ML estimates for possibly hypothetical materials

When the ZrC(001) (rock salt type)–Pt(111) interface is calculated with ML-r²SCAN+rVV10 (remark: this method failed a lab check), the work of adhesion (lesser of the work of separation and twice the metal surface energy) is 3.5 J/m2.
We ran ML-r²SCAN+rVV10 on CoAl(110) on SrHfO3(001) (orthorhombic perovskite structure) (remark: this method failed a lab check) and found that its work of adhesion (lesser of the work of separation and twice the metal surface energy) is 1.6 J/m2.
We ran ML-r²SCAN+rVV10 on Cd(0001) on ZrO2(001) (baddeleyite structure) (remark: this method failed a lab check) and found that its work of adhesion (lesser of the work of separation and twice the metal surface energy) is 0.6 J/m2.
We ran ML-r²SCAN+rVV10 on the BaF<sub>2</sub>(111) (fluorite type)–CuAu(101) interface (remark: this method failed a lab check) and found that its work of adhesion (lesser of the work of separation and twice the metal surface energy) is 0.48 J/m2.
When the AlF<sub>3</sub>(01−12) (rhombohedral trifluoride type)–Tl(0001) interface is calculated with ML-r²SCAN+rVV10 (remark: this method failed a lab check), the work of adhesion (lesser of the work of separation and twice the metal surface energy) is 0.27 J/m2.
When the NaF(001) (rock salt type)–CuZn(110) interface is calculated with ML-r²SCAN+rVV10 (remark: this method failed a lab check), the work of adhesion (lesser of the work of separation and twice the metal surface energy) is 0.33 J/m2.
We ran ML-r²SCAN+rVV10 on the RuO<sub>2</sub>(101) (rutile type)–Mo(110) interface (remark: this method failed a lab check) and found that its work of adhesion (lesser of the work of separation and twice the metal surface energy) is 4.6 J/m2.
When the SrF<sub>2</sub>(111) (fluorite type)–Co(0001) interface is calculated with ML-r²SCAN+rVV10 (remark: this method failed a lab check), the work of adhesion (lesser of the work of separation and twice the metal surface energy) is 0.5 J/m2.